Crystal  Space group  System  Method  Result
Ni(100)/ML Bi2Te3 contact  -  -  ML-r2SCAN+rVV10  unrelaxed work of separation W_sep 2.8 J m-2
rhombohedral KLaTe2(01-12)/cubic CdSe(110) heterostructure  -  -  ML-r2SCAN+rVV10 with HSE06 band edges  valence band offset of KLaTe2 with respect to CdSe 0.4 eV
Ac2PbCoO6  R-3  -  ML-r2SCAN+U  effective mass of a hole (m*_h) 1.2 m₀
Li2Al3AsS4  I-4m2  (107) slab  ML-r²SCAN  surface energy σ 0.7 J m-2